# Estimates from a network trained on simulations for known or invented materials (not simulated directly)

orthorhombic Ba₃Al₂Ge₂ (Immm) by ML-DFT-r2SCAN → electrical resistivity at 300 K 98 μΩ cm
trigonal Zr₂MoC₃ (P-3m1) by ML-DFT-r2SCAN → electrical resistivity at 300 K 71 μΩ cm
CaPtSi2 (Pnma) by ML-DFT-r2SCAN → electrical resistivity at 300 K 36.2 μΩ cm
rhombohedral Ti₁₆Ge₇BiC (R3m) by ML-DFT-r2SCAN → electrical resistivity at 300 K 136 μΩ cm
monoclinic Ba₁₇Ag₄GeBRh₅Au₂ (Pm) by ML-DFT-r2SCAN → electrical resistivity at 300 K 149 μΩ cm
Lu6Zr4In5C5 (R32) by ML-DFT-PBEsol → electrical resistivity at 300 K 32.2 μΩ cm
rhombohedral BaCu₂Ga (R-3m) by ML-DFT-r2SCAN → electrical resistivity at 300 K 23.6 μΩ cm
HoRh3Sn2 (P6/mmm) by ML-DFT-r2SCAN → electrical resistivity at 300 K 20.7 μΩ cm
NiGa2 (Fm-3m) by ML-DFT-r2SCAN → electrical resistivity at 300 K 6.7 μΩ cm
monoclinic Er₄SSi₃ (Pm) by ML-DFT-r2SCAN → electrical resistivity at 300 K 34.2 μΩ cm
monoclinic HfN₃ (C2/m) by ML-DFT-r2SCAN → electrical resistivity at 300 K 50 μΩ cm
monoclinic La₅Mg₁₀AlZn₂Cu₂Pd₄ (Cm) by ML-DFT-r2SCAN → electrical resistivity at 300 K 61 μΩ cm